Properties predicted by machine learning (not simulated directly).

ZnCaOS [No. 186], $\mathrm{Na_{Ca}}$ | ML-r2SCAN, against HSE06's band edges | deepest defect level measured from the nearest band edge 0.56 eV
AlInP$_2$ [No. 115], $\mathrm{Sr_{In}}$ | ML-r2SCAN, against HSE06's band edges | deepest defect level measured from the nearest band edge 0.475 eV
ReTe$_2$WO$_8$ [No. 5], $\mathrm{Ge_{Te}}$ | ML-r2SCAN, against HSE06's band edges | deepest defect level measured from the nearest band edge 0.76 eV
Zn$_3$MgSe$_4$ [No. 215], $\mathrm{Sb_{Se}}$ | ML-r2SCAN, against HSE06's band edges | deepest defect level measured from the nearest band edge 1.22 eV
ZnMg$_2$O$_3$ [No. 164], $\mathrm{H_{i}}$ | ML-r2SCAN, against HSE06's band edges | deepest defect level measured from the nearest band edge 0.62 eV
MgHg$_2$O$_3$ [No. 164], $\mathrm{Y_{Hg}}$ | ML-r2SCAN, against HSE06's band edges | deepest defect level measured from the nearest band edge 0.325 eV
GaIn$_3$N$_4$ [No. 39], $\mathrm{Cr_{In}}$ | ML-r2SCAN, against HSE06's band edges | deepest defect level measured from the nearest band edge 0.275 eV
Sr3PtTi2O9 [P-3c1], Rb on Sr's site | ML-r2SCAN, against HSE06's band edges | deepest defect level measured from the nearest band edge 0.413 eV
BeS [No. 216], $\mathrm{P_{S}}$ | ML-r2SCAN, against HSE06's band edges | deepest defect level measured from the nearest band edge 1.67 eV
TaAlO$_4$ [No. 12], $\mathrm{Cu_{i}}$ | ML-r2SCAN, against HSE06's band edges | deepest defect level measured from the nearest band edge 2.06 eV
CdCu$_2$SiSe$_4$ [No. 31], $\mathrm{N_{i}}$ | ML-r2SCAN, against HSE06's band edges | deepest defect level measured from the nearest band edge 0.61 eV
V$_2$Zn$_2$O$_7$ [No. 15], $\mathrm{Re_{V}}$ | ML-r2SCAN, against HSE06's band edges | deepest defect level measured from the nearest band edge 1.38 eV
SnGeO$_4$ [No. 65], $\mathrm{Fe_{Ge}}$ | ML-r2SCAN, against HSE06's band edges | deepest defect level measured from the nearest band edge 1.27 eV
Ag$_2$GeTe$_2$Se [No. 36], $\mathrm{H_{i}}$ | ML-r2SCAN+rVV10, against HSE06's band edges | deepest defect level measured from the nearest band edge 0.191 eV
CaPtMoO6 [P312], interstitial Mg | ML-r2SCAN, against HSE06's band edges | deepest defect level measured from the nearest band edge 0.92 eV